{"formula": "Ni (111) on a S-ended Ti2SC (0001) substrate", "xc": "ML-r²SCAN+rVV10", "remark": "this method failed a lab check", "work of separation [J/m²]": 2.46}
{"formula": "NiAl (110) on a TiO2-ended SrTiO3 (001) substrate", "xc": "ML-r²SCAN+rVV10", "remark": "this method failed a lab check", "work of separation [J/m²]": 1.30}
{"formula": "Ga (010) on a LaScO3 (010) substrate", "xc": "ML-r²SCAN+rVV10", "remark": "this method failed a lab check", "work of separation [J/m²]": 1.34}
{"formula": "Sn(100) on In2O3(01−12) (corundum structure)", "xc": "ML-r²SCAN+rVV10", "remark": "this method failed a lab check", "work of separation [J/m²]": 1.14}
{"formula": "Mg (0001) on a La-ended La2SiO5 (010) substrate", "xc": "ML-r²SCAN+rVV10", "remark": "this method failed a lab check", "work of separation [J/m²]": 0.76}
{"formula": "Cu3Au (111) on a NbSi2 (0001) substrate", "xc": "ML-r²SCAN+rVV10", "remark": "this method failed a lab check", "work of separation [J/m²]": 3.17}
{"formula": "Sn(100) on BeAl2O4(101) (olivine structure)", "xc": "ML-r²SCAN+rVV10", "remark": "this method failed a lab check", "work of separation [J/m²]": 0.63}
{"formula": "Ni (111) on a MoC (10−10) substrate", "xc": "ML-r²SCAN+rVV10", "remark": "this method failed a lab check", "work of separation [J/m²]": 4.92}
{"formula": "Ru (0001) on a W-ended W2B (001) substrate", "xc": "ML-r²SCAN+rVV10", "remark": "this method failed a lab check", "work of separation [J/m²]": 6.14}
{"formula": "Zn(0001) on WO3(010) (monoclinic tungsten trioxide structure)", "xc": "ML-r²SCAN+rVV10", "remark": "this method failed a lab check", "work of separation [J/m²]": 0.52}
{"formula": "TiAl (101) on a B-ended VB2 (0001) substrate", "xc": "ML-r²SCAN+rVV10", "remark": "this method failed a lab check", "work of separation [J/m²]": 4.79}
{"formula": "Nb (110) on a B-ended MgB2 (10−14) substrate", "xc": "ML-r²SCAN+rVV10", "remark": "this method failed a lab check", "work of separation [J/m²]": 3.68}